Estimates, from a fitted model

Table. ML-estimated formation enthalpy [eV per atom].
BeAg₈Te₂Se₁₁: -0.16
CeCaO3: -3.6
KTiN₅ (potassium titanium nitride): -0.27
Br3N2: 0.24
intermetallic VIn: -0.04
Cr₂WO₉ (chromium tungsten oxide): -1.7
Cs₂Ag₃B₃H₂F₁₆: -2.5
Ba₅Co₃C₈O₂₄: -2.1
Pt₁₅Si₄ (platinum silicide): -0.45
Si₃Ag: 0.06
intermetallic BiCu₂: 0.07
Ge₂O₇Pr₂: -2.9
I-42m FeAg2GeS4: -0.42
NdSCl: -2.5
CuSn₁₂TeSe₉S₃: -0.43
SnC: 0.49
Pb₅O₈ (lead oxide): -1.1
intermetallic SmGa₃: -0.58
Mn₃.₉₄Mg₀.₀₆Ta₂O₉ (manganese magnesium tantalum oxide): -2.6
Co₀.₀₉Sn₀.₉₁O₂ (cobalt tin oxide): -1.9
Ag7S6Sb: -0.16
Mg2Ni4SeO9: -1.7
cubic ZrGe (zirconium germanide) (Fm3̄m, cubic): -0.9
K₂Zr₃SO₁₀: -3.0